SrLaCu2Ge2As2 in P4mm, no. 99 by ML-DFT (r2SCAN) → states at Fermi level 0.24 per eV per atom
Pt3CuHf in Cmcm, no. 63 by ML-DFT (r2SCAN) → states at Fermi level 0.36 per eV per atom